# Learned estimates of DFT results for real and hypothetical materials

compound, functional, remark, result
cubic Gd2O3 (110) grown on orthorhombic Si2N2O (010), ML-r2SCAN+rVV10 with HSE06 band edges, 4f levels left out, valence band step from Si2N2O to Gd2O3 -0.88 eV
I4/mmm KrF2(112) on P3121 AlPO4(0001), ML-r2SCAN+rVV10 with HSE06 band edges, -, valence band step from AlPO4 to KrF2 -0.79 eV
R-3m YOF(0001) on P-3m1 BaMg2P2(10-11), ML-r2SCAN+rVV10 with HSE06 band edges, -, valence band step from BaMg2P2 to YOF -3.97 eV
hexagonal BeO (0001)A grown on monoclinic ZrO2 (110), ML-r2SCAN+rVV10 with HSE06 band edges, -, valence band step from ZrO2 to BeO -0.81 eV